Surrogate-model predictions

Task: estimate the estimated r2SCAN+rVV10 result for I4/mmm OsAl2(001) on Pnma ThSe2(100).
Answer: ideal work of separation (W_sep) 0.99 J/m2

Task: estimate the estimated r2SCAN+rVV10 result for Cmcm Hf3AlN(010) on Cmcm ScGe(111).
Answer: ideal work of separation (W_sep) 3.02 J/m2

Q: What does estimated r2SCAN+rVV10 give for Fm-3m YP(100) on Pnma Mg2SiO4(101) (remark: this method failed a lab check: work of separation)?
A: The ideal work of separation (W_sep) is 1.26 J/m2.

Q: What does estimated r2SCAN+rVV10 give for CaF2(111) (Fm-3m) with a BeS(111)A (F-43m) overlayer?
A: The ideal work of separation (W_sep) is 0.76 J/m2.

Q: What does estimated r2SCAN+rVV10 give for P4/mbm Nb3B2(100) on I4/mcm Zr2Ni(101)?
A: The ideal work of separation (W_sep) is 4.34 J/m2.

Q: What does estimated r2SCAN+rVV10 give for Pm-3m Ba3SnO(100) on I-43d Bi4Ge3O12(100) (remark: this method failed a lab check: work of separation)?
A: The ideal work of separation (W_sep) is 2.09 J/m2.

Q: What does estimated r2SCAN+rVV10 give for Si(111) (Fd-3m) with a Ca3SiO(110) (Pnma) overlayer?
A: The ideal work of separation (W_sep) is 2.08 J/m2.

Task: estimate the estimated r2SCAN+rVV10 result for I4/mmm In(110) on I41/a SrWO4(001) (remark: this method failed a lab check: work of separation).
Answer: ideal work of separation (W_sep) 0.38 J/m2

Q: What does estimated r2SCAN+rVV10 give for NbIr(110) (P4/mmm) with a Ni3P(100) (I-4) overlayer?
A: The ideal work of separation (W_sep) is 4.46 J/m2.

Task: estimate the estimated r2SCAN+rVV10 result for CaAl4O7(11-1) (C2/c) with a CrN(100) (Fm-3m) overlayer.
Answer: ideal work of separation (W_sep) 1.99 J/m2

Q: What does estimated r2SCAN+rVV10 give for CaSO4(001) (Cmcm) with a BaGeF6(11-20) (R-3m) overlayer?
A: The ideal work of separation (W_sep) is 0.41 J/m2.

Q: What does estimated r2SCAN+rVV10 give for Ir2P(111) (Fm-3m) with a Zr5Ge3(0001) (P63/mcm) overlayer?
A: The ideal work of separation (W_sep) is 4.05 J/m2.

Q: What does estimated r2SCAN+rVV10 give for TiRu(100) (Pm-3m) with a SiTe2(01-11) (P-3m1) overlayer?
A: The ideal work of separation (W_sep) is 3.75 J/m2.

Task: estimate the estimated r2SCAN+rVV10 result for Ti4O5(101) (I4/m) with a TaAs(103) (I41md) overlayer.
Answer: ideal work of separation (W_sep) 2.79 J/m2

Task: estimate the estimated r2SCAN+rVV10 result for Pnma BeAl2O4(010) on F-43m BP(100).
Answer: ideal work of separation (W_sep) 2.9 J/m2

Task: estimate the estimated r2SCAN+rVV10 result for HfS3(001) (P21/m) with a VN(100) (Fm-3m) overlayer (remark: this method failed a lab check: work of separation).
Answer: ideal work of separation (W_sep) 0.69 J/m2

Task: estimate the estimated r2SCAN+rVV10 result for TiN(001) deposited on cubic perovskite-structured KTaO3(110) (remark: this method failed a lab check: a work of adhesion's change between two substrates).
Answer: separation work 1.1 J/m2

Q: What does estimated r2SCAN+rVV10 give for TaSe3(001) (P21/m) with a NbIr3(100) (Pm-3m) overlayer?
A: The ideal work of separation (W_sep) is 2.59 J/m2.

Task: estimate the estimated r2SCAN+rVV10 result for MgCl2(0001) (P-3m1) with a Sn(100) (I41/amd) overlayer (remark: this method failed a lab check: work of separation).
Answer: ideal work of separation (W_sep) 0.23 J/m2

Q: What does estimated r2SCAN+rVV10 give for HoRh(110) (Pm-3m) with a V2AlC(0001) (P63/mmc) overlayer?
A: The ideal work of separation (W_sep) is 3.75 J/m2.

Q: What does estimated r2SCAN+rVV10 give for Sn(100) deposited on Mn5Si3-structured Ti5Si3(10−10) (remark: this method has passed no lab check, and failed one on pairs that react)?
A: The separation work is 1.97 J/m2.

Task: estimate the estimated r2SCAN+rVV10 result for BeTe(110) (F-43m) with a BaTe2(112) (I4/mcm) overlayer.
Answer: ideal work of separation (W_sep) 0.46 J/m2

Q: What does estimated r2SCAN+rVV10 give for NdSe(100) (Fm-3m) with a V2AlC(10-10) (P63/mmc) overlayer?
A: The ideal work of separation (W_sep) is 1.35 J/m2.

Q: What does estimated r2SCAN+rVV10 give for P-62m TaN(11-20) on R-3m PdCoO2(01-12)?
A: The ideal work of separation (W_sep) is 2.39 J/m2.

Task: estimate the estimated r2SCAN+rVV10 result for YRh2(111) (Fd-3m) with an Ag(111) (Fm-3m) overlayer.
Answer: ideal work of separation (W_sep) 2.35 J/m2

Task: estimate the estimated r2SCAN+rVV10 result for YNbO4(22-1) (C2/c) with a NiSi(001) (Pnma) overlayer (remark: this method failed a lab check: work of separation).
Answer: ideal work of separation (W_sep) 1.26 J/m2

Task: estimate the estimated r2SCAN+rVV10 result for LaRhO3(001) (Pnma) with an Ag2SO4(011) (Fddd) overlayer.
Answer: ideal work of separation (W_sep) 1.35 J/m2

Task: estimate the estimated r2SCAN+rVV10 result for Zr(0001) deposited on In2O3(0001) (corundum type) (remark: this method failed a lab check: a work of adhesion's change between two substrates).
Answer: separation work 3.21 J/m2

Task: estimate the estimated r2SCAN+rVV10 result for P63/mmc WB2(0001) on Fm-3m MgO(100) (remark: this method failed a lab check: work of separation).
Answer: ideal work of separation (W_sep) 1.04 J/m2

Q: What does estimated r2SCAN+rVV10 give for SrZnF4(101) (I41/a) with a RuO2(101) (P42/mnm) overlayer (remark: this method failed a lab check: work of separation)?
A: The ideal work of separation (W_sep) is 0.99 J/m2.

Q: What does estimated r2SCAN+rVV10 give for In(101) deposited on rutile-structured IrO2(100) (remark: this method has passed no lab check, and failed one on pairs that react)?
A: The separation work is 2.46 J/m2.

Task: estimate the estimated r2SCAN+rVV10 result for RbHoS2(10-14) (R-3m) with a PdTe(10-10) (P63/mmc) overlayer (remark: this method failed a lab check: work of separation).
Answer: ideal work of separation (W_sep) 0.37 J/m2